Every entry in this file is a machine-learned estimate of what the listed functional would return, not a calculated or measured result. Some random noise has been added.

The table lists the surrogate r2SCAN work of separation for rhombohedral MoB2-type MoB2(01-12) covered first with N impurities at 4.6e14 cm⁻² and then with Ir(111) (remark: not checked against measurements) as 2.31 J/m2.
The neutral-pair binding energy (positive when the pair is more stable than its separate neutral parts) for the Nb interstitial adjacent to In at a site normally held by Ge in quartz-type GeO2, according to surrogate HSE06, is 5.8 eV.
Here the pair stabilization energy (energy saved by combining two neutral defects into a neutral complex) for the B interstitial in the first coordination shell of Na at an interstitial site in Ge (Fd-3m) is given by surrogate HSE06 as about 1.3 eV.
Surrogate r2SCAN | the Bi_Ge substitutional defect at an interface site in the amorphous Tm0.9Zn0.1O1.45/Ge(001) stack (remark: an idealized interface; a learned potential made the glass) | dopant segregation energy | about -1.3 eV
